Surrogate-model predictions

SiC(111)B [F-43m] covered by rhombohedral RbDyO<sub>2</sub>(0001) by estimated r2SCAN+rVV10 → ideal work of separation (W<sub>sep</sub>) 0.7 J/m2
cubic InAs(110) covered by hexagonal Hf(0001) by estimated r2SCAN+rVV10 (remark: this method failed a lab check: work of separation) → ideal work of separation (W<sub>sep</sub>) 2.3 J/m2
orthorhombic BaTiO<sub>3</sub>(010) covered by cubic Ca<sub>3</sub>SnO(110) by estimated r2SCAN+rVV10 → ideal work of separation (W<sub>sep</sub>) 1 J/m2
cubic CdS(100) covered by fcc Pt(100) by estimated r2SCAN+rVV10 (remark: this method failed a lab check: work of separation) → ideal work of separation (W<sub>sep</sub>) 2.6 J/m2
orthorhombic SrZrO<sub>3</sub>(001) covered by MAX-phase Zr<sub>2</sub>InN(10-10) by estimated r2SCAN+rVV10 (remark: this method failed a lab check: work of separation) → ideal work of separation (W<sub>sep</sub>) 1.1 J/m2
hexagonal NaO(0001) covered by hexagonal NbSe<sub>2</sub>(0001) by estimated r2SCAN+rVV10 (remark: this method failed a lab check: work of separation) → ideal work of separation (W<sub>sep</sub>) 0.7 J/m2
Pm-3m TmAu(111) on P-3m1 NiTe2(0001) by estimated r2SCAN+rVV10 → ideal work of separation (W<sub>sep</sub>) 1.9 J/m2
trigonal Ho<sub>2</sub>O<sub>2</sub>Se(01-11) covered by trigonal NiTe<sub>2</sub>(0001) by estimated r2SCAN+rVV10 (remark: this method failed a lab check: work of separation) → ideal work of separation (W<sub>sep</sub>) 0.4 J/m2